Estimated by a model fitted to DFT

ML-predicted r2SCAN+rVV10 predicts that a NdMg₂(111) [Fd-3m]/MgAu(111) [Pm-3m] junction has a work of separation of 2.24 J/m^2.

ML-predicted r2SCAN+rVV10 gives Fd-3m TiW(110) [bcc (110)] on Fm-3m Cu(100) a work of separation of 4.23 J/m^2.